Surrogate-model predictions

Formula & Theory & Remark & Result \\
\hline
Zr(10-11) deposited on Rb2PtS2(011) & ML-estimated r²SCAN+rVV10 & this method failed a lab check: work of separation & ideal work of separation (W_sep) 1.25 J m-2 \\
HoTl(100) deposited on MgCl2(0001) & ML-estimated r²SCAN+rVV10 & this method failed a lab check: work of separation & ideal work of separation (W_sep) 0.44 J m-2 \\
Ce(001) on Al2O3(11−20) (corundum structure) & ML-estimated r²SCAN+rVV10 & this method failed a lab check: a work of adhesion's change between two substrates & separation work 1.84 J m-2 \\
I4/mmm NbGa3(001) on Cmcm ZrSi2(001) & ML-estimated r²SCAN+rVV10 & - & ideal work of separation (W_sep) 2.93 J m-2 \\
Pt(111)/Nb2C(0001) stack & ML-estimated r²SCAN+rVV10 & this method has passed no lab check, and failed one on pairs that react & separation work 5.98 J m-2 \\
ZrSi2(001) deposited on Pt2Si(101) & ML-estimated r²SCAN+rVV10 & - & ideal work of separation (W_sep) 3.03 J m-2 \\
ScAl3(111) deposited on NiAl(110) & ML-estimated r²SCAN+rVV10 & - & ideal work of separation (W_sep) 2.75 J m-2 \\
Pd(111) deposited on TmIn3(110) & ML-estimated r²SCAN+rVV10 & - & ideal work of separation (W_sep) 3.46 J m-2 \\
Hf3Ge2(110) deposited on Cu6Sn5(100) & ML-estimated r²SCAN+rVV10 & - & ideal work of separation (W_sep) 2.91 J m-2 \\
Ca(001)/LiYF4(112) stack & ML-estimated r²SCAN+rVV10 & this method failed a lab check: a work of adhesion's change between two substrates & separation work 0.64 J m-2 \\
CaF2(111) deposited on ZnSe(111)A & ML-estimated r²SCAN+rVV10 & - & ideal work of separation (W_sep) 0.73 J m-2 \\
Bi2Ir2O7(100) deposited on InTe(100) & ML-estimated r²SCAN+rVV10 & - & ideal work of separation (W_sep) 1.38 J m-2 \\
Co2B(110) deposited on Cu(110) & ML-estimated r²SCAN+rVV10 & - & ideal work of separation (W_sep) 4.08 J m-2 \\
Pd3Sn(111) deposited on TiGe2(010) & ML-estimated r²SCAN+rVV10 & - & ideal work of separation (W_sep) 2.74 J m-2 \\
Pb(111) deposited on TiW(100) [bcc (100)] & ML-estimated r²SCAN+rVV10 & - & ideal work of separation (W_sep) 2.49 J m-2 \\
GaP(100) deposited on CdP2(100) & ML-estimated r²SCAN+rVV10 & - & ideal work of separation (W_sep) 1.6 J m-2 \\